All results below come from a machine-learned surrogate that estimates what the named method would give; none is a calculation or measurement. Some random noise has been added.

For reference, the surrogate r2SCAN dopant segregation energy (best interface site relative to the semiconductor interior, negative if the interface is preferred) for an interstitial Zr atom at the buried interface of MoAl5-covered Ge(111) (remark: an idealized interface) is about -2.6 eV.
Applied to Se at a site normally held by Si at the Ba (bcc)/SiGe(110) interface (remark: an idealized interface), surrogate r2SCAN gives the segregation energy (negative when the best interface site is more stable than a site inside the semiconductor) as -2.84 eV.
Estimated segregation energy per atom (most stable interface position minus a position inside the semiconductor) for Sn at a site normally held by Si at the interface of Si(110) with an overlayer of Cu (remark: an idealized interface) (surrogate r2SCAN): -0.3 eV.
If surrogate r2SCAN is used for In occupying one Ge site at the interface of amorphous SiO2 on Ge(001) (remark: an idealized interface; a learned potential made the glass), the resulting solute segregation energy (energy with the dopant at its preferred interface site less that with it in the semiconductor) is -1.0 eV.
The surrogate r2SCAN data give the interface segregation energy for Hf at an interstitial site at the interface between Rh2Sb and Si(001) (remark: an idealized interface) as about -2.6 eV.
The surrogate r2SCAN functional places the interfacial segregation energy (energy at the preferred interface site, taking the semiconductor interior as zero) for Ru at an interstitial site in the interfacial region of amorphous Y2O3/Si(001) (remark: an idealized interface; a learned potential made the glass) at -0.2 eV.
